A fitted model's guesses for known or invented materials (not calculations).

Q: What does ML-r2SCAN+U give for K$_{2}$AcIO$_{6}$ (I4cm, No. 108) (300 K)?
A: The frequency below which heat is carried (90%) is 177 cm-1.

Task: estimate the ML-r2SCAN+U result for Mg$_{2}$Zn$_{3}$Ti$_{5}$O$_{15}$ (R$\bar{3}$, No. 148) (300 K).
Answer: frequency below which heat is carried (90%) 169 cm-1

Q: What does ML-r2SCAN+U give for AlTi$_{2}$VO$_{6}$ (P1, No. 1) (300 K)?
A: The frequency below which heat is carried (90%) is 221 cm-1.

Task: estimate the ML-r2SCAN+rVV10 result for Sr$_{2}$AsPS$_{8}$ (Ima2, No. 46) (300 K).
Answer: frequency below which heat is carried (90%) 111 cm-1

Q: What does ML-r2SCAN+rVV10 give for YAsSe$_{3}$ (R3m, No. 160) (300 K)?
A: The frequency below which heat is carried (90%) is 104 cm-1.

Q: What does ML-r2SCAN+rVV10 give for Cu2CdGeTe2Se2 (C2) (at 300 K)?
A: The frequency below which heat is carried (90%) is 66 cm-1.

Task: estimate the ML-r2SCAN+U result for LaMnBiO$_{6}$ (P1, No. 1) (300 K).
Answer: frequency below which heat is carried (90%) 146 cm-1

Task: estimate the ML-r2SCAN meta-GGA result for CaGeF6 (P-1) (at 300 K).
Answer: frequency below which heat is carried (90%) 336 cm-1